# Properties predicted by machine learning for materials that may not exist (not simulated directly)

| compound | method | remark | n-type Schottky barrier height [eV] |
|---|---|---|---|
| NiAs on AlGaN2(0001) | ML-r2SCAN with HSE06 band edges | this method failed a lab check | 1.60 |
| YCu5/AlGaAs2(001) Schottky contact | ML-r2SCAN with HSE06 band edges | this method failed a lab check | 0.65 |
| ScSb on AlGaN2(000-1) | ML-r2SCAN with HSE06 band edges | this method failed a lab check | 1.55 |
| MoNi4/zinc selenide (001) Schottky contact | ML-r2SCAN with HSE06 band edges | this method failed a lab check | 1.40 |
| TaRu/O-terminated diamond(001) Schottky contact | ML-r2SCAN with HSE06 band edges | this method failed a lab check | 3.12 |
| CoSn2 on Si(111) | ML-r2SCAN with HSE06 band edges | this method failed a lab check | 0.60 |
| Yb3Ge5/silicon(001) Schottky contact, with Ti segregation | ML-r2SCAN with HSE06 band edges | this method failed a lab check | 0.20 |
| titanium trialuminide/gallium phosphide (001) Schottky contact | ML-r2SCAN with HSE06 band edges | this method failed a lab check | 0.99 |
| scandium antimonide/β-Ga2O3(-201) Schottky contact | ML-r2SCAN with HSE06 band edges | this method failed a lab check | -0.21 |
| ditantalum boride/zinc sulfide (001) Schottky contact | ML-r2SCAN with HSE06 band edges | this method failed a lab check | 1.06 |
| TaIr on 3C-SiC(001) | ML-r2SCAN with HSE06 band edges | this method failed a lab check | 0.66 |
| HfPt3/3C-SiC(001) Schottky contact | ML-r2SCAN with HSE06 band edges | this method failed a lab check | 0.70 |
| HfRu on AlSb(001) | ML-r2SCAN with HSE06 band edges | this method failed a lab check | 1.02 |
| V2AlC on 3C-SiC(110) | ML-r2SCAN with HSE06 band edges | this method failed a lab check | 0.39 |
| Ta5B6/silicon(001) Schottky contact | ML-r2SCAN with HSE06 band edges | this method failed a lab check | 0.50 |
| LaCu2/silicon(001) Schottky contact, with As segregation | ML-r2SCAN with HSE06 band edges | this method failed a lab check | 0.22 |
| PtGe on GaN(000-1) | ML-r2SCAN with HSE06 band edges | this method failed a lab check | 1.03 |
| lanthanum tristannide/cadmium telluride (001) Schottky contact | ML-r2SCAN with HSE06 band edges | this method failed a lab check | -0.05 |
| PdH on c-BN(110) | ML-r2SCAN with HSE06 band edges | this method failed a lab check | 3.17 |
| TaCo3 on AlGaN2(10-10) | ML-r2SCAN with HSE06 band edges | this method failed a lab check | 1.81 |
| ZrGa2/InGaP2(001) Schottky contact | ML-r2SCAN with HSE06 band edges | this method failed a lab check | 0.73 |
| ScPt3/AlGaN2(000-1) Schottky contact | ML-r2SCAN with HSE06 band edges | this method failed a lab check | 1.76 |
| AuGa2/cadmium sulfide (10-10) Schottky contact | ML-r2SCAN with HSE06 band edges | this method failed a lab check | 0.23 |
| hafnium/cadmium selenide (000-1) Schottky contact | ML-r2SCAN with HSE06 band edges | this method failed a lab check | -0.02 |